Estimated by a model fitted to DFT

[ML-predicted r2SCAN+rVV10] F-43m CdSe(110) on I-42d MgSiAs2(001): interface separation energy = 0.7 J/m²
[ML-predicted r2SCAN+rVV10] orthorhombic Ru₅Si₃ (010)/cubic Ca (100): interface separation energy = 2.8 J/m²
[ML-predicted r2SCAN+rVV10] cubic CdF₂ (111)/hexagonal ZnO (0001)A: interface separation energy = 1.5 J/m²
[ML-predicted r2SCAN+rVV10] P42/mnm RuO2(100) on Pm-3m KMgH3(110) (remark: this method failed a lab check: work of separation): interface separation energy = 2.2 J/m²
[ML-predicted r2SCAN+rVV10] monoclinic TaSe₃ (001)/monoclinic YTaO₄ (001) (remark: this method failed a lab check: work of separation): interface separation energy = 0.3 J/m²
[ML-predicted r2SCAN+rVV10] bcc W (100)/rhombohedral Bi (0001): interface separation energy = 2.4 J/m²
[ML-predicted r2SCAN+rVV10] Hf(0001) on LaGaO3(120) (orthorhombic perovskite structure) (remark: this method failed a lab check: a work of adhesion's change between two substrates): work of interfacial separation per unit area = 2.9 J/m²
[ML-predicted r2SCAN+rVV10] orthorhombic ScGe (001)/body-centered tetragonal In (001): interface separation energy = 1.3 J/m²
[ML-predicted r2SCAN+rVV10] tetragonal Mn₂Au (001)/tetragonal Rb₂CaH₄ (001) (remark: this method failed a lab check: work of separation): interface separation energy = 0.6 J/m²
[ML-predicted r2SCAN+rVV10] cubic GaAs (110)/orthorhombic BaB₂Se₆ (001): interface separation energy = 0.3 J/m²
[ML-predicted r2SCAN+rVV10] Im-3m W(110) on I41/amd SrCu2O2(100) (remark: this method failed a lab check: work of separation): interface separation energy = 2.1 J/m²
[ML-predicted r2SCAN+rVV10] Cu₃Au (111) in contact with Pd₂Si (0001) (remark: this method has passed no lab check, and failed one on pairs that react): work of interfacial separation per unit area = 2.7 J/m²
[ML-predicted r2SCAN+rVV10] Pm-3m TlCl(110) on I-42m Cu2CdSnS4(001): interface separation energy = 0.5 J/m²
[ML-predicted r2SCAN+rVV10] hexagonal Mo₂GaC (0001)/cubic Rb₃AuO (110) (remark: this method failed a lab check: work of separation): interface separation energy = 0.6 J/m²
[ML-predicted r2SCAN+rVV10] P4/mmm FeNi(100) on I4/mmm TiAl3(001): interface separation energy = 4 J/m²
[ML-predicted r2SCAN+rVV10] R-3m PtCoO2(11-20) on Im-3m V(110): interface separation energy = 4.8 J/m²